Estimated by a model fitted to DFT

Crystal; Theory; Remark; Interfacial work of separation [J m-2]
cubic RbF(100) deposited on rhombohedral RbLaS2(10-14); ML-estimated r²SCAN+rVV10; -; 0.42
body-centered cubic Li(110) deposited on orthorhombic RuP2(010); ML-estimated r²SCAN+rVV10; this method failed a lab check: work of separation; 2.08
P6/mmm ScB2(10-11) on P212121 Ag2SiO3(011); ML-estimated r²SCAN+rVV10; this method failed a lab check: work of separation; 2.2
tetragonal Fe2B(101) deposited on cubic MgS(100); ML-estimated r²SCAN+rVV10; this method failed a lab check: work of separation; 0.8
kesterite-type Cu2ZnSnS4(001) deposited on cubic Cu3VS4(100); ML-estimated r²SCAN+rVV10; -; 1.39
monoclinic CoGe(001) deposited on monoclinic SrGa4O7(100); ML-estimated r²SCAN+rVV10; this method failed a lab check: work of separation; 1.83
P-3m1 CaMg2Bi2(0001) on R3m KNO3(11-20); ML-estimated r²SCAN+rVV10; -; 0.58
bcc Cr(110) deposited on trigonal B2O3(01-11); ML-estimated r²SCAN+rVV10; this method failed a lab check: work of separation; 1.1
face-centered cubic Au(111) deposited on monoclinic Ga2O3(100); ML-estimated r²SCAN+rVV10; this method failed a lab check: work of separation; 0.64
hexagonal close-packed Os(10-11) deposited on orthorhombic CaAg(001); ML-estimated r²SCAN+rVV10; -; 2.91
Pmmn Ag3Sn(001) on Pm-3m TiRe(100); ML-estimated r²SCAN+rVV10; -; 3.56
hexagonal Dy(0001) deposited on B32 LiGa(111); ML-estimated r²SCAN+rVV10; -; 1.66
TiAl3-type NbGa3(112) deposited on hexagonal ScB2(11-20); ML-estimated r²SCAN+rVV10; -; 3.41
tetragonal Sn(100) deposited on orthorhombic Na2PtO2(001); ML-estimated r²SCAN+rVV10; this method failed a lab check: work of separation; 0.46
rhombohedral perovskite LaCuO3(10-14) deposited on trigonal SrMg2Sb2(10-11); ML-estimated r²SCAN+rVV10; this method failed a lab check: work of separation; 1.64
tetragonal WSi2(001) deposited on rhombohedral Ni3S2(01-12); ML-estimated r²SCAN+rVV10; -; 3.31